Machine-learning estimates, not calculations

## NdHg(110) deposited on MnIr(110)
ML-r2SCAN+rVV10 results
W_sep: 2.9 J/m^2

## Pnma PdGe(011) on Pm-3n V3Sn(111)
ML-r2SCAN+rVV10 results
W_sep: 3.6 J/m^2

## WSe2(0001) deposited on K2PtCl6(111)
ML-r2SCAN+rVV10 results
W_sep: 0.3 J/m^2

## P6/mmm LaCu2(0001) on Pmmn Ag3Sn(001)
ML-r2SCAN+rVV10 results
W_sep: 2 J/m^2